These calculated values have been blurred a little, so none is exact.

For a system consisting of vacancy-mediated yttrium diffusion on the aluminum sublattice in aluminum oxide (Al2O3) (R-3c, no. 167, corundum, charge state -3), the approximate hybrid DFT (HSE06) top of the highest hop in which the guest moves is 2.6 eV.
With exchange and correlation described by approximate DFT (r2SCAN), the top of the highest hop in which the guest moves for Ru migration by the vacancy mechanism in Rh (Fm-3m, fcc, on Rh's site, paired with a vacancy of Rh) is about 2.24 eV.
According to approximate hybrid DFT (HSE06), the top of the highest hop in which the guest moves for vacancy-mediated chlorine diffusion on the oxygen sublattice in aluminum oxide (Al2O3) (C2/m, no. 12, θ-phase, charge state +1) (remark: At the highest saddle the closed shell isn't the lowest electronic state) equals about 3.5 eV.
Going by approximate DFT (r2SCAN), the top of the highest hop in which the guest moves for vacancy-mediated oxygen diffusion on the carbon sublattice in silicon carbide (SiC) (F-43m, no. 216, 3C, charge state +2) should be about 2.32 eV.
The short answer is that the approximate DFT (r2SCAN) top of the highest hop in which the guest moves for F migration by the vacancy mechanism in LiTaO3 (R3c, rhombohedral, on O's site, paired with a vacancy of O, charge +3) (remark: The guest and the vacancy have formal charges of one sign, so they may repel, and be kept together only by the definition) is about 0.9 eV.
With approximate hybrid DFT (HSE06), the top of the highest hop in which the guest moves for vacancy-mediated indium diffusion on the hafnium sublattice in hafnia (HfO2) (Pca21, no. 29, polar orthorhombic, charge state -5) (remark: The guest and the vacancy have formal charges of one sign, so they may repel, and be kept together only by the definition; The r2SCAN search in 96 sites also met a path whose top is at only about 2.2 eV) is about 2.53 eV.
Entry for vacancy-mediated fluorine diffusion on the oxygen sublattice in scandia (Sc2O3) (Ia-3, no. 206, bixbyite, charge state +3) (remark: The guest and the vacancy have formal charges of one sign, so they may repel, and be kept together only by the definition): approximate hybrid DFT (HSE06) top of the highest hop in which the guest moves = about 1.15 eV.
The approximate DFT (r2SCAN) data give the top of the highest hop in which the guest moves for vacancy-mediated niobium diffusion on the nickel sublattice in nickel monosilicide (NiSi) (Pnma, no. 62, orthorhombic) as 1.47 eV.
The value we adopt for the approximate DFT (r2SCAN) top of the highest hop in which the guest moves of vacancy-mediated oxygen diffusion on the nitrogen sublattice in boron nitride (BN) (F-43m, no. 216, zinc-blende, charge state +2) (remark: The guest and the vacancy have formal charges of one sign, so they may repel, and be kept together only by the definition) is 5.9 eV.
The short answer is that the approximate DFT (r2SCAN) top of the highest hop in which the guest moves for vacancy-mediated sulfur diffusion on the oxygen sublattice in titania (TiO2) (P42/mnm, no. 136, rutile, charge state +2) is about 0.1 eV.
Density functional theory with approximate DFT (r2SCAN) puts the top of the highest hop in which the guest moves for vacancy-mediated phosphorus diffusion on the silicon sublattice in silicon carbide (SiC) (F-43m, no. 216, 3C, charge state +1) (remark: In r2SCAN the search met a form with two or more host atoms on other elements' sites, 3.4 eV under the path's top; The program warned of excitonic_instability at the lowest form or on the highest hop, so an electronic state may not be the lowest; At the highest saddle the closed shell isn't the lowest electronic state; If the spin changes on the way, to 2 unpaired electrons, the barrier in r2SCAN could be as low as 5.68 eV; If the spin changes on the way, to 2 unpaired electrons, the barrier in HSE06 could be as low as 6.40 eV) at about 6.37 eV.
Approximate hybrid DFT (HSE06) predicts the top of the highest hop in which the guest moves for vacancy-mediated nitrogen diffusion on the sulfur sublattice in tungsten disulphide (WS2) (P63/mmc, no. 194, bulk 2H, charge state +1) to be about 3.43 eV.
If approximate hybrid DFT (HSE06) is used for S migration by the vacancy mechanism in SiC (P63mc, 4H, on Si's site, paired with a vacancy of Si, charge -2), the resulting top of the highest hop in which the guest moves is 4.4 eV.
